Learned estimates of DFT results for known or invented materials (not first-principles results).

According to ML-hybrid DFT (HSE06), Ce2Fe2O5S2 (I4/mmm) has a predicted E_gap of 1.21 eV. According to ML-DFT (r2SCAN), C9 P2 Y5 Zr9 (R3m, No. 160) has an unscreened plasma frequency of 2.16 eV. At the ML-hybrid DFT (HSE06) level, the (110) surface of SrMn3Cr6Ge3S21 (P1) (from the bulk band edges) shows an ionisation energy of 6.24 eV. According to ML-r2SCAN+rVV10 with HSE06 band edges, TiN(001) on top of LiCl(110) has an electron injection barrier of 2.65 eV.